Output of a DFT surrogate for known or invented materials (not calculations).

We ran ML-r2SCAN+U on Cs2Fe5Pd2F21 [Cmcm] and found that its bulk modulus B is 55 GPa.
We ran ML-r2SCAN+rVV10 on Ge5Mo3 [P4/mmm] and found that its bulk modulus B is 188 GPa.